a-As0.31Sb0.19Te0.5
functional: ML-r²SCAN+D3
remark: a learned potential made the glass
predicted gap without tail states: 1.0 eV